Machine-learning estimates, not calculations

Formula	System	Functional	Binding energy (positive if they attract) (between neutral defects) [eV]
argutite (GeO2)	C_i interstitial next to a Ni_i interstitial	ML-predicted HSE06	1.34